# Surrogate-model predictions for materials that may not exist (not calculations)

Formula & Symmetry & Case & Functional & Remark & Result \\
\hline
LuNi2BO5 & P-1, no. 2 & - & ML-DFT (r2SCAN) & - & ΔEf -2.31 eV per atom \\
49GeO2-42SiO2-9HfO2 glass (mol%) & - & - & ML-r2SCAN+rVV10 & a learned potential made the glass & formation energy relative to the pure elements -2.40 eV per atom \\
Ac3Si6N11 & P-421m & (001) surface & ML-DFT (r2SCAN) & - & valence band maximum below the vacuum level 2.93 eV \\
Ge2As2S7 & Fdd2, no. 43 & - & ML-DFT (r2SCAN) & without LO-TO splitting & highest Γ-point phonon frequency 455 cm^-1 \\
Os contact on InGaP2(110) & - & - & ML-DFT (r2SCAN) & - & interfacial energy γ 1.58 J/m^2 \\
Y3In7Ga14Ni16 & Cmmm, no. 65 & - & ML-DFT (r2SCAN) & - & ΔEf -0.41 eV per atom \\
Pd(001) on YTaO4(010) (M′-fergusonite structure) & - & - & ML-r2SCAN+rVV10 & this method failed a lab check & work of separation W_sep 0.89 J/m^2 \\
RaCoTeO6 & C2 & - & ML-hybrid DFT (HSE06) & - & estimated band gap 3.06 eV \\
LaNi3 & R-3m, no. 166 & neutral Ni vacancy, Ni-rich regime & ML-DFT (r2SCAN) & - & formation enthalpy 0.72 eV \\
PbTiO3 & I4/m & - & ML-DFT (r2SCAN) & - & static dielectric constant κ 44.5 \\
AuZrS2(01-12) slab & P3m1, no. 156 & - & ML-DFT (r2SCAN) & - & surface energy per unit area 0.36 J/m^2 \\
La(111) deposited on B-terminated VB2(0001) & - & - & ML-r2SCAN+rVV10 & this method failed a lab check & work of separation W_sep 4.11 J/m^2 \\
WP2 on H-terminated diamond(001) & - & - & ML-r2SCAN with HSE06 band edges & this method failed a lab check & electron Schottky barrier 4.91 eV \\
HgMgTe2 & I-42d, no. 122 & Te antisite on the Hg site & ML-r2SCAN+rVV10 with HSE06 band edges & further charges may be stable & E(+/0) - E_VBM 0.50 eV \\
Gd3UO6Cl3 & P63/m, no. 176 & temperature: 300 K & ML-DFT (r2SCAN) & - & phonon thermal conductivity of the isotopically pure crystal 1.64 W m⁻¹ K⁻¹ \\
Y2ZrTaCo5Si3 & P4mm, no. 99 & - & ML-DFT (PBEsol) & - & electron-phonon resistivity at 300 K 39.7 μΩ·cm \\